Machine-learning estimates, not calculations

zinc-blende GaAs (F-43m), complex of a niobium atom occupying a gallium site and tin at a gallium site; ML-predicted HSE06; stabilization energy of the pair in Nb_Ga(+1) + Sn_Ga(+1) → Nb_Ga–Sn_Ga(+2): -0.22 eV
BN (P63/mmc), Re migration by the interstitial mechanism, hexagonal, charge 0; estimated HSE06; rate-limiting migration barrier: 0.58 eV
monoclinic ZrO2 (P21/c), Ca on Zr's site next to interstitial O; estimated HSE06 (remark: shallow levels aren't counted); +1/0 level, VBM-referenced: 0.84 eV
4H-SiC, Be_Si-In_C pair; ML-estimated HSE06 (remark: shallow levels aren't counted); ε(+3/+2) − E_V: 0.04 eV
bulk 2H-MoS2, nearest-neighbor pair of a P_S substitution and substitutional boron on the molybdenum sublattice; estimated HSE06 (remark: shallow levels aren't counted); energy of the -2/-3 transition above the valence band top: 1.24 eV
α-quartz germanium dioxide (P3₁21, No. 152), pair made of Y substituting for Ge and vanadium at an interstitial site; estimated HSE06; binding energy (positive if they attract) (Y_Ge(-1) + vanadium_i(+1) → Y_Ge–vanadium_i(0)): 1.37 eV
o-HfO2 (Pca21), nearest-neighbor pair of zirconium in place of one hafnium atom and cadmium substituting for hafnium; estimated HSE06; fixed-charge binding energy for Cd_Hf(-1) + Zr_Hf(0) → Cd_Hf–Zr_Hf(-1): 0.04 eV
2H-WSe2 (P63/mmc), nearest-neighbor pair of a Cl_Se substitution and Br at a Se site; estimated HSE06 (remark: shallow levels aren't counted); +2/+1 thermodynamic level (from VBM): 0.92 eV
hafnon, HfSiO4, Te(O) diffusing via V(O), q = +1; surrogate HSE06; hopping barrier for long-range diffusion: 4.16 eV
GaSb, +2 state of the Re_Ga–V_Ga complex, zinc-blende; surrogate r2SCAN; migration barrier: 1.89 eV
rhombohedral LaAlO3, interstitially diffusing Au [+1]; surrogate HSE06; migration barrier: 1.15 eV
SiGe (F-43m), migration of interstitial phosphorus, ordered zinc-blende, charge 0; ML-r2SCAN; migration enthalpy: 0.53 eV